Formula, Theory, Remark, Work of separation [J/m²]
Fe(110) on top of rock salt-structured KCl(001), ML-r²SCAN+rVV10, this method failed a lab check, 0.45
Cr(110) on top of Al-terminated 211 MAX-structured Ta2AlC(0001), ML-r²SCAN+rVV10, this method failed a lab check, 3.80
Pd(111) on top of anti-CdI2-structured Nb2C(01−12), ML-r²SCAN+rVV10, this method failed a lab check, 4.24
Al3Sc(111) on top of La-terminated X1 oxyorthosilicate-structured La2SiO5(010), ML-r²SCAN+rVV10, this method failed a lab check, 1.02
CuAu(101) on top of Ti-terminated 312 MAX-structured Ti3AlC2(0001), ML-r²SCAN+rVV10, this method failed a lab check, 4.18
NiAl(110) on GeO2(0001) (quartz structure), ML-r²SCAN+rVV10, this method failed a lab check, 0.36
Co(0001) on Sb2O3(100) (valentinite structure), ML-r²SCAN+rVV10, this method failed a lab check, 0.68
Ca(111) on LiTaO3(11−20) (lithium niobate structure), ML-r²SCAN+rVV10, this method failed a lab check, 1.76
Na(110) on top of γ-LiAlO2-structured LiAlO2(100), ML-r²SCAN+rVV10, this method failed a lab check, 0.25
Ru(0001) on CaF2(110) (fluorite structure), ML-r²SCAN+rVV10, this method failed a lab check, 0.60
CuZn(110) on top of valentinite-structured Sb2O3(100), ML-r²SCAN+rVV10, this method failed a lab check, 0.36
CuZn(110) on AlF3(01−12) (rhombohedral trifluoride structure), ML-r²SCAN+rVV10, this method failed a lab check, 0.35